Q: What does ML-r²SCAN give for BaBiAlO4 (space group P21/m) (at 300 K)?
A: The median lifetime of heat-carrying phonons is 3.75 ps.